Estimates from a network trained on simulations (not first-principles results).

With ML-DFT-r2SCAN, we obtain for a VP4/ZnO(0001) Schottky junction an interface energy of 1.1 J/m².

With ML-DFT-r2SCAN, we obtain for a HfSi/diamond(100) Schottky junction an interface energy of 3.6 J/m².

Calculations on a V3Pt/AlN(000-1) Schottky junction with ML-DFT-r2SCAN yield an interface energy of 2.4 J/m².

With ML-DFT-r2SCAN, we obtain for MoRh3 on InAs(001) an interface energy of 0.7 J/m².

Calculations on a Zr/GaAs(110) Schottky junction with ML-DFT-r2SCAN yield an interface energy of -1.7 J/m².

Calculations on a PdSn/AlGaN2(000-1) Schottky junction with ML-DFT-r2SCAN yield an interface energy of 2.2 J/m².

Calculations on YAs on GaN(0001) with ML-DFT-r2SCAN yield an interface energy of 1.4 J/m².

With ML-DFT-r2SCAN, we obtain for a Ta3Au/AlGaN2(10-10) Schottky junction an interface energy of 1.1 J/m².

Calculations on a ZrRuSi/AlGaSb2(110) Schottky junction with ML-DFT-r2SCAN yield an interface energy of 1.0 J/m².

With ML-DFT-r2SCAN, we obtain for a Hf3Si2/CdTe(110) Schottky junction an interface energy of 0.9 J/m².

With ML-DFT-r2SCAN, we obtain for a LaRh2/CdTe(110) Schottky junction an interface energy of -0.2 J/m².

Calculations on a LuSi/AlAs(110) Schottky junction with ML-DFT-r2SCAN yield an interface energy of 0.1 J/m².

With ML-DFT-r2SCAN, we obtain for a NiGa/Si(100) Schottky junction an interface energy of 0.6 J/m².

With ML-DFT-r2SCAN, we obtain for a TaS2/3C-SiC(110) Schottky junction an interface energy of 1.6 J/m².

With ML-DFT-r2SCAN, we obtain for Ru2Si on AlN(000-1) an interface energy of 2.3 J/m².

With ML-DFT-r2SCAN, we obtain for a ZrRu/GaSb(110) Schottky junction an interface energy of 0.6 J/m².

With ML-DFT-r2SCAN, we obtain for a PtIn2/AlGaAs2(001) Schottky junction an interface energy of 1.0 J/m².

Calculations on a Ru2Si/CdSe(0001) Schottky junction with ML-DFT-r2SCAN yield an interface energy of 1.3 J/m².

Calculations on a Pt3Sn/Si(111) Schottky junction with ML-DFT-r2SCAN yield an interface energy of -1.2 J/m².

Calculations on a V2Ga5/Si(100) Schottky junction with ML-DFT-r2SCAN yield an interface energy of 1.1 J/m².

Calculations on a NbIr/Ge(111) Schottky junction with ML-DFT-r2SCAN yield an interface energy of 0.7 J/m².

Calculations on CoIn3 on CdSe(000-1) with ML-DFT-r2SCAN yield an interface energy of 0.2 J/m².

With ML-DFT-r2SCAN, we obtain for a ZrGe2/diamond(111) Schottky junction an interface energy of 2.7 J/m².

Calculations on an InBi/AlN(000-1) Schottky junction with ML-DFT-r2SCAN yield an interface energy of 1.9 J/m².